These calculated values have been blurred a little, so none is exact.

In approximate r²SCAN, the segregation energy E_seg from the GaAs interior associated with P in place of As at the interface of Al0.25Ga0.75As on GaAs(001) (1.56×10¹⁴ per cm²) is 0.0 eV.
With the approximate r2SCAN+rVV10 with HSE06 band edges functional, the ΔEv (InGaP2 relative to GaN) for P-4m2 InGaP2(112) [zincblende (110)] on P63mc GaN(11-20) works out to 1.03 eV.
Modelling the Ga-Ta pair (Ga_Zr–Ta_Zr) in monoclinic ZrO2 (P21/c) with approximate PBE0, one finds that the charge-state transition level (+/0) referenced to the VBM is about 0.73 eV.
The activation energy for diffusion obtained with approximate r²SCAN for Mo-vacancy-assisted migration of Mo-site vanadium in Mo (Im-3m, bcc) is 4.34 eV.
